Machine-learning estimates, not calculations

When tetragonal SrTiN2(001) deposited on rhombohedral YOF(0001) is calculated with ML-r²SCAN+rVV10, the work of interfacial separation is 0.48 J/m^2.

We ran ML-r²SCAN+rVV10 on P-6m2 MoP(10-10) on Pnma Ca3AsN(100) (remark: this method failed a lab check: work of separation) and found that its work of interfacial separation is 1.26 J/m^2.

When P63/mmc Zr(10-10) on Ibam SiSe2(110) is calculated with ML-r²SCAN+rVV10 (remark: this method failed a lab check: work of separation), the work of interfacial separation is 2.6 J/m^2.

When tetragonal Zr3Te(101) deposited on hexagonal Hf(10-11) is calculated with ML-r²SCAN+rVV10, the work of interfacial separation is 2.93 J/m^2.